Estimates, from a fitted model

For each compound: ML-estimated elastic stiffness constant C44 [GPa]; ML-estimated Debye temperature [kelvin]
Fe3Al2(TiO4)3: 78 610
Zn3Cr2Si3O12: 80 630
YNi2Au2C: 42.3 250
Tb0.85Sc0.15: 21.7 180
Cd0.8Fe0.2Cl: 10.9 180
cubic CoCl (F-43m, cubic): 14.2 210
W0.7Al0.3: 134 420
Ru1.2Fe1.8: 153 480